Within ML-r2SCAN, TiTaZn₂ (Cmcm, no. 63) is found to have an interband imaginary permittivity ε″ at 1 eV of 34.5.
Ac₃TbSb₂P₂ (Immm, no. 71) was studied in ML-r2SCAN+rVV10, where its density of states at the Fermi level equals 0.0453 per eV per atom.
Within ML-r2SCAN, Hf₅Sn₃N (P6₃/mcm, no. 193) is found to have an interband imaginary permittivity ε″ at 0.75 eV of 31.4.
Within ML-r2SCAN, Ni₈RhS₈ (Fm3̄m, no. 225) is found to have a Debye temp. of 413 K.